{"compound": "SrAgAsS₃", "space_group": "C2/m", "method": "ML-r2SCAN+rVV10", "density [g/cm³]": 4.35}
{"compound": "YMg3Cu2", "space_group": "P63/mmc", "method": "ML-r2SCAN meta-GGA", "interband ε2 (1 eV)": 34.6}
{"compound": "HfNb4MoC4", "space_group": "P3m1", "method": "ML-r2SCAN meta-GGA", "resistivity times mean free path [×10⁻¹⁶ Ω m²]": 25.6}
{"compound": "BeZnSn₂As₄", "space_group": "I4̄", "system": "As vacancy defect", "method": "ML-DD-RSH-CAM", "remark": "further charges may be stable", "transition level below conduction band (+1/0) [eV]": 0.95}